Machine-learning estimates for possibly hypothetical materials (not calculations):

[ML-r²SCAN and HSE06] CoRh2Se4 [Fd-3m, no. 227]: static k value = 16
[ML-r2SCAN meta-GGA] Ba2PaBi3 [C2/m, no. 12]: static k value = 27